LaAgInO4(O2) [P1]
functional: ML-HSE06 hybrid DFT
electronic polarizability volume: 17.9 Å³ per formula unit

In$_{2}$Se$_{5}$ [Cc]
functional: ML-HSE06 hybrid DFT
electronic polarizability volume: 31.5 Å³ per formula unit